Estimates for ideal, clean interfaces

| Formula | Functional | Remark | Ideal work of separation [J/m²] |
|---|---|---|---|
| face-centered cubic Pb(110)/orthorhombic PtGeSe(010) junction | ML-estimated r2SCAN+rVV10 | this method failed a lab check: work of separation | 0.91 |